Surrogate-model predictions

* o-HfO2 (Pca21, orthorhombic), Si_{O}–Ta_{Hf} center: surrogate hybrid DFT (HSE06) (remark: shallow levels aren't counted) trap level E_t − E_v (2−/3−) 5.21 eV
* α-Al2O3 (R-3c), Fe on Al's site next to Re on Al's site: surrogate hybrid DFT (HSE06) association energy (energy cost of separating the pair) for Fe_{Al}^× + Re_{Al}^••• -> (Fe_{Al}-Re_{Al})^••• 0.1 eV